compound & symmetry & case & functional & thermal-conductivity-weighted median phonon lifetime [ps] \\
\hline
Na2CuAsS4 & No. 5 & at 300 kelvin & ML-r²SCAN & 3.20 \\